{"formula": "triclinic Sr₃CaNi₂C₂O₁₀", "sg": "P1̄", "xc": "ML-DFT-HSE06", "real part of the refractive index": 1.8}
{"formula": "Ba3Y2V2Se3S7", "sg": "P63", "xc": "ML-r2SCAN and r2SCAN+rVV10", "real part of the refractive index": 2.5}
{"formula": "triclinic KNa₂PO₄", "sg": "P1̄", "xc": "ML-r2SCAN, of the electrons alone, at long wavelengths", "real part of the refractive index": 1.51}
{"formula": "triclinic Dy₃Y₅O₁₂", "sg": "P1", "xc": "ML-r2SCAN and HSE06", "real part of the refractive index": 1.9}
{"formula": "Mg2Ge2Sb3P", "sg": "C2", "xc": "ML-r2SCAN and r2SCAN+rVV10", "real part of the refractive index": 3.4}
{"formula": "Al3SbSe3", "sg": "Cm", "xc": "ML-r2SCAN and r2SCAN+rVV10", "real part of the refractive index": 2.6}
{"formula": "CuPS3", "sg": "P42/mnm", "xc": "ML-DFT-HSE06", "real part of the refractive index": 2.4}
{"formula": "Ca3Al2O6", "sg": "Cc", "xc": "ML-DFT-r2SCAN", "real part of the refractive index": 1.8}
{"formula": "monoclinic La₄P₂Se₃", "sg": "C2/c", "xc": "ML-DFT-HSE06", "real part of the refractive index": 2.8}
{"formula": "cubic Mg₃BeTe₄", "sg": "P4̄3m", "xc": "ML-r2SCAN0, of the electrons alone, at long wavelengths", "real part of the refractive index": 2.3}
{"formula": "rhombohedral Bi₂ZnCoO₆", "sg": "R3", "xc": "ML-HSE06, on the structure from r2SCAN, of the electrons alone, at long wavelengths", "real part of the refractive index": 2.7}
{"formula": "Mg2SiSe4", "sg": "Pnma", "xc": "ML-r2SCAN+rVV10 and HSE06", "real part of the refractive index": 2.4}
{"formula": "monoclinic LiLaAl₂As₄O₁₅", "sg": "C2/c", "xc": "ML-DFT-HSE06", "real part of the refractive index": 1.7}
{"formula": "tetragonal Ba₂CuTaNb₂O₁₀", "sg": "P4/mmm", "xc": "ML-DFT-HSE06", "real part of the refractive index": 2.2}
{"formula": "monoclinic Sr₃MoO₆", "sg": "P2₁/c", "xc": "ML-DFT-HSE06", "real part of the refractive index": 2.0}
{"formula": "orthorhombic Ge₉Te₃O₁₆", "sg": "Pbam", "xc": "ML-DFT-HSE06", "real part of the refractive index": 1.9}